Surrogate-model predictions

- aluminum(III) oxide (Al2O3) (C2/m), vacancy-assisted diffusion of substitutional C on Al sites, θ-phase, 2- charge state: estimated DFT-r2SCAN migration barrier 2.97 eV